A fitted model's guesses for real and hypothetical materials (not simulated directly).

Calculations on a dilute Mg solute in Pt (Fm-3m) with ML-r2SCAN yield a solution enthalpy referenced to the pure solute element of -2.61 eV.